Values estimated by a neural network for known or invented materials.

* cubic Ta(110)/cubic Cs2PbCl6(111) contact: ML-r²SCAN+rVV10 with HSE06 band edges (remark: this method failed a lab check) Schottky barrier Φ_n -0.35 eV
* I4/mmm Pt2Si(101) on P-6m2 InSe(0001): ML-r²SCAN+rVV10 with HSE06 band edges (remark: this method failed a lab check) Schottky barrier Φ_n -0.02 eV
* rubidium hexachlorotechnetate(IV) [P2/m]: ML-r²SCAN+rVV10 conduction-band effective mass 5.6 mₑ
* Os5PtSi4 [P-6m2]: ML-r²SCAN bulk elastic modulus 285 GPa
* monolayer MoSi2N4 on Rh(111): ML-r²SCAN+rVV10 with HSE06 band edges (remark: this method failed a lab check) Schottky barrier Φ_n 0.72 eV
* zinc gallate [Fd-3m], Si substitutional on O: ML-r²SCAN with HSE06 band edges (remark: further charges may be stable) (0/+) defect level above the top of the valence band 3.24 eV
* Ba3ZnGe2 [Pnma], (101) surface: an ML model of the study of adsorption in HSE06 (starting from r²SCAN's structures) E_ads of CO (HSE06) -1.05 eV
* magnesium indium selenide [R-3m], (0001) slab: ML-r²SCAN+rVV10 valence band maximum below the vacuum level 5.40 eV
* melt-quenched amorphous HfSiScOx (Hf:Si:Sc = 90:6:4): ML-r²SCAN with HSE06's shift (remark: a learned potential made the glass; this method failed a lab check) predicted E_Tauc 5.53 eV
* yttrium(III) selenide [Fddd], As substitutional on Se: ML-HSE06 (remark: further charges may be stable) (0/+) defect level above the top of the valence band 0.45 eV
* Hf15TeO32 [P1], (001) surface: ML-r²SCAN surface energy 1.30 J/m2
* K2Pb3O4 [P1], Cl interstitial: an ML model of the study of a defect (r²SCAN, against HSE06's band edges, with one trapped carrier's self-interaction removed) (remark: further charges may be stable) ΔH_f of the defect at E_F = E_VBM + E_g/2 in its most favorable growth limit 1.53 eV
* α-In2Se3 monolayer (tetrahedral In down)/Re(0001) interface: ML-r²SCAN+rVV10 work of separation without relaxation 3.04 J/m2
* Al3AgGeSe7 [P6_3], (11-20) slab, from the bulk band edges: ML-HSE06 valence band maximum below the vacuum level 6.39 eV
* Ca4Ag2Sn [R-3m], (20-25) slab: ML-r²SCAN workfunction 2.81 eV
* CaSnO3/SrxCa1−xHfO3 (x = 0.5) interface grown on KTaO3(001): an ML model of a dielectric-dependent hybrid+SOC (remark: this method failed a lab check) conduction band offset E_c(Sr0.5Ca0.5HfO3) − E_c(CaSnO3) 1.96 eV
* TiPd2Al3 [P4/mmm], (113) slab: ML-r²SCAN surface energy 1.69 J/m2
* CoOCl [Pmmn]: ML-HSE06 optical dielectric constant 5.11
* Cs3Ca2PaTe6 [C2/m]: ML-HSE06 predicted E_gap 2.23 eV
* Cs3RbPt2Br8 [P3]: ML-r²SCAN+rVV10 effective mass of holes 19.1 mₑ
* face-centered cubic gold, dilute solid solution of scandium: ML-r²SCAN solution energy referenced to the solute's elemental chemical potential -2.52 eV
* InxGa1−xP (x = 0.8125)/Al0.125Ga0.875As0.1875Sb0.8125 interface grown on In0.6875Al0.3125As(001): ML-HSE06+SOC (remark: this method failed a lab check) conduction band offset E_c(Al0.125Ga0.875As0.1875Sb0.8125) − E_c(In0.8125Ga0.1875P) 0.42 eV
* LiIrMo3O8 [P6_3mc]: ML-r²SCAN+U bulk elastic modulus 188 GPa
* cubic Li(100)/hexagonal Ti3Al(0001) interface: ML-r²SCAN+rVV10 (remark: this method failed a lab check) work per unit area to separate the interface into two free surfaces 1.83 J/m2
* film of VH2 on InAlP2(001): ML-r²SCAN interfacial energy per unit area (γ_int) 0.88 J/m2
* Ba2SrH4Cl2 [I4/mmm]: ML-r²SCAN0 static k value 9.1
* melt-quenched amorphous Te–S (64 at.% Te and 36 at.% S): an ML model of a learned potential volumetric mass density 4.93 g/cm3
* InxGa1−xAs (x = 0.75)/InxAl1−xAs (x = 0.875) interface grown on InAs(001): ML-HSE06+SOC (remark: this method failed a lab check) conduction band offset E_c(In0.875Al0.125As) − E_c(In0.75Ga0.25As) 0.16 eV
* melt-quenched amorphous Ca0.74Hf0.26Ox: ML-r²SCAN (remark: a learned potential made the glass) dielectric constant κ (static) 14.9
* Ca2GeO4 [P21/c], Ca and Ge on each other's sites, charge: 0: ML-r²SCAN site-exchange energy for two neighboring atoms 4.46 eV
* melt-quenched amorphous Nb0.48Ti0.37Zr0.15Ox: ML-r²SCAN with HSE06's shift (remark: a learned potential made the glass; this method failed a lab check) predicted E_Tauc 4.13 eV
* amorphous Si81Co10B9: ML-r²SCAN (remark: a learned potential made the glass; the modulus is about 15% above a fully relaxed glass's) Young's modulus (Y) 108 GPa